Machine-learning estimates, not calculations

Sb(0001) on top of BaTe₂(100) / ML-predicted r²SCAN+rVV10 (remark: this method failed a lab check: work of separation) / work of separation 0.42 J/m²
NbRu(111) on top of KF(100) / ML-predicted r²SCAN+rVV10 (remark: this method failed a lab check: work of separation) / work of separation 0.93 J/m²
Cu₂WS₄(001) on top of LaSF(001) / ML-predicted r²SCAN+rVV10 / work of separation 0.26 J/m²
BeS(111)A on top of hexagonal BN(0001) / ML-predicted r²SCAN+rVV10 / work of separation 0.41 J/m²
R-3m KSmS2(10-14) on F-43m CdS(110) / ML-predicted r²SCAN+rVV10 / work of separation 0.69 J/m²
c-BN(111)B on top of RbLaS₂(0001) / ML-predicted r²SCAN+rVV10 / work of separation 0.27 J/m²
YSe(100) on top of VB₂(101̄1) / ML-predicted r²SCAN+rVV10 / work of separation 2.04 J/m²
TiRu(100) on top of PtGe₂(110) / ML-predicted r²SCAN+rVV10 / work of separation 3.7 J/m²
Ba₂ZrS₄(001) on top of NaYS₂(101̄4) / ML-predicted r²SCAN+rVV10 / work of separation 0.57 J/m²
RbSmS₂(0001) on top of BaWO₄(101) / ML-predicted r²SCAN+rVV10 / work of separation 0.62 J/m²
Nb₂GaC(0001) on top of Pt₃Ge(101) / ML-predicted r²SCAN+rVV10 / work of separation 5.06 J/m²
VN(100) on top of Ba₂CaWO₆(110) / ML-predicted r²SCAN+rVV10 (remark: this method failed a lab check: work of separation) / work of separation 2.08 J/m²
Ca(110) on top of YScO₃(110) / ML-predicted r²SCAN+rVV10 (remark: this method failed a lab check: work of separation) / work of separation 1.48 J/m²
Im-3m Nb(100) on Fddd Ag2SO4(011) / ML-predicted r²SCAN+rVV10 (remark: this method failed a lab check: work of separation) / work of separation 2.65 J/m²
Fe₃Si(111) on top of Lu₂Si₂O₇(110) / ML-predicted r²SCAN+rVV10 (remark: this method failed a lab check: work of separation) / work of separation 1.8 J/m²
Pm-3n W(110) on Pm-3m LaZn(100) / ML-predicted r²SCAN+rVV10 / work of separation 3.68 J/m²
Pm-3n Nb3Pt(111) on R-3m Bi4Se3(0001) / ML-predicted r²SCAN+rVV10 / work of separation 3.02 J/m²
Pt(111) on top of MgB₂(101̄1) / ML-predicted r²SCAN+rVV10 / work of separation 3.9 J/m²
HfO₂(010) (Pbca) on top of Ba₂ZrS₄(001) / ML-predicted r²SCAN+rVV10 / work of separation 1.16 J/m²
CsCl(100) on top of ilmenite-type CaSnO₃(101̄4) / ML-predicted r²SCAN+rVV10 / work of separation 0.64 J/m²
hexagonal NbN(101̄2) on top of KMgF₃(110) / ML-predicted r²SCAN+rVV10 (remark: this method failed a lab check: work of separation) / work of separation 1.44 J/m²
Ba₂OTe(001) on top of BaHBr(001) / ML-predicted r²SCAN+rVV10 / work of separation 0.2 J/m²
CoSi(100) on top of Lu(0001) / ML-predicted r²SCAN+rVV10 / work of separation 3.95 J/m²
V(110) on Al-ended AlB2(0001) (aluminium diboride structure) / ML-predicted r²SCAN+rVV10 (remark: this method has passed no lab check, and failed one on pairs that react) / work of separation 4.18 J/m²